# Properties predicted by machine learning for possibly hypothetical materials

When the (02-21) surface of Ti6Rh6OsAl (space group R-3) is calculated with ML-DFT (r2SCAN), the WF is 3.98 eV.